Machine-learning estimates, not calculations

{"formula": "P63/mmc Sm(0001) on I4/mcm CuAl2(211)", "xc": "ML-r2SCAN+rVV10", "interfacial work of separation [J/m²]": 2.63}
{"formula": "tetragonal Ta5Ge3 (101) on tetragonal Ba3SiO5 (110)", "xc": "ML-r2SCAN+rVV10", "remark": "this method failed a lab check: work of separation", "interfacial work of separation [J/m²]": 2.34}
{"formula": "Pd(001) on W2B(101) (CuAl2 structure)", "xc": "ML-r2SCAN+rVV10", "remark": "this method has passed no lab check, and failed one on pairs that react", "interfacial work of separation [J/m²]": 5.09}
{"formula": "trigonal CaO2H2 (0001) on cubic Li2Te (110)", "xc": "ML-r2SCAN+rVV10", "interfacial work of separation [J/m²]": 0.25}
{"formula": "perovskite Ti3AlN (110) on NaCl-type NdS (100)", "xc": "ML-r2SCAN+rVV10", "interfacial work of separation [J/m²]": 2.41}
{"formula": "tetragonal FePt (001) on hexagonal YCuO2 (11-20)", "xc": "ML-r2SCAN+rVV10", "remark": "this method failed a lab check: work of separation", "interfacial work of separation [J/m²]": 1.6}
{"formula": "MoSi2-type TaNi2 (001) on orthorhombic Cu2SnTe3 (101)", "xc": "ML-r2SCAN+rVV10", "interfacial work of separation [J/m²]": 2.51}
{"formula": "SiC (100) [F-43m] on orthorhombic Rh2S3 (100)", "xc": "ML-r2SCAN+rVV10", "interfacial work of separation [J/m²]": 3.4}
{"formula": "bcc Nb (110) on cubic Nb3Pt (110)", "xc": "ML-r2SCAN+rVV10", "interfacial work of separation [J/m²]": 4.48}
{"formula": "tetragonal Hf2Ge (101) on monoclinic Nb2Se (001)", "xc": "ML-r2SCAN+rVV10", "interfacial work of separation [J/m²]": 1.77}
{"formula": "F-43m InAs(110) on P3m1 CuScS2(11-20)", "xc": "ML-r2SCAN+rVV10", "interfacial work of separation [J/m²]": 0.55}
{"formula": "I41md NbP(101) on I4/m Ti4O5(100)", "xc": "ML-r2SCAN+rVV10", "interfacial work of separation [J/m²]": 2.58}